Formula	Method	Remark	Total dielectric constant (electronic + ionic)
melt-quenched amorphous Sn0.4Zn0.36Ga0.24O1.52	ML-r2SCAN	a learned potential made the glass	13.9
amorphous Te41Si30Sn17In12 oxide	ML-r2SCAN	a learned potential made the glass	11.8
amorphous Mg43Si25Ti23Sr9 oxide	ML-r2SCAN	a learned potential made the glass	11.4
48.6Bi₂O₃-34.9Ga₂O₃-16.5TeO₂ glass (mol%)	ML-r2SCAN	a learned potential made the glass	20.1
a-Sn0.61As0.35Sb0.04	ML-r2SCAN	a learned potential made the glass	30.4
melt-quenched amorphous silicon aluminum oxynitride (Si0.51Al0.49O1.343N0.275)	ML-r2SCAN	a learned potential made the glass	6.73
amorphous Hf79La13Si8 oxide	ML-r2SCAN	a learned potential made the glass	18.5
amorphous Nb49La30Hf21 oxide	ML-r2SCAN	a learned potential made the glass	22.1
melt-quenched amorphous BiAlOx (Bi:Al = 90:10)	ML-r2SCAN	a learned potential made the glass	24.1
amorphous Co86Sr9C5 at 2.234 g/cm³	ML-r2SCAN	a learned potential made the glass	13.7
melt-quenched amorphous Sn0.43Al0.22Ga0.17In0.18O1.72	ML-r2SCAN	a learned potential made the glass	13.3
amorphous Ta83Ga13Ti4 oxide	ML-r2SCAN	a learned potential made the glass	17.3
amorphous Hf24As13Te63	ML-r2SCAN	a learned potential made the glass	22.3
amorphous Te69Ba25Ti6 oxide	ML-r2SCAN	a learned potential made the glass	17.5
melt-quenched amorphous niobium-silicon (40 at.% Nb and 60 at.% Si)	ML-r2SCAN	a learned potential made the glass	18.4
melt-quenched amorphous Te0.31Sb0.3As0.24Se0.15	ML-r2SCAN	a learned potential made the glass	34.0
melt-quenched amorphous SnHfGeOx (Sn:Hf:Ge = 70:21:9)	ML-r2SCAN	a learned potential made the glass	14.9
melt-quenched amorphous Te0.66La0.21Pb0.13O1.77	ML-r2SCAN	a learned potential made the glass	19.0
amorphous Al88Ge12 oxide	ML-r2SCAN	a learned potential made the glass	8.8
amorphous B50Al41Ge9 oxynitride with 42% N	ML-r2SCAN	a learned potential made the glass	7.10
melt-quenched amorphous Ti0.83Ta0.13Ge0.04Ox	ML-r2SCAN	a learned potential made the glass	28.0
melt-quenched amorphous Al0.71Ba0.29O1.35	ML-r2SCAN	a learned potential made the glass	10.3
melt-quenched amorphous Si0.57Al0.25Zn0.18O1.69	ML-r2SCAN	a learned potential made the glass	5.82
melt-quenched amorphous B0.87Ge0.13	ML-r2SCAN	a learned potential made the glass	14.8
amorphous Si63B28Al9 oxide	ML-r2SCAN	a learned potential made the glass	3.84
a-Zr0.54Ga0.23C0.23 (1.839 g/cm3)	ML-r2SCAN	a learned potential made the glass	16.8
melt-quenched amorphous Nb0.83Ba0.14Ti0.03Ox	ML-r2SCAN	a learned potential made the glass	22.3
amorphous P6Se33S61	ML-r2SCAN	a learned potential made the glass	5.83
melt-quenched amorphous Zr0.68Hf0.17Sr0.15O1.85	ML-r2SCAN	a learned potential made the glass	20.9
melt-quenched amorphous silicon yttrium calcium oxynitride (Si0.7Y0.24Ca0.06O1.257N0.375)	ML-r2SCAN	a learned potential made the glass	9.0
melt-quenched amorphous Zn0.65Ga0.26W0.09O1.31	ML-r2SCAN	a learned potential made the glass	13.2
melt-quenched amorphous La0.46Si0.39Ba0.15O1.62	ML-r2SCAN	a learned potential made the glass	15.2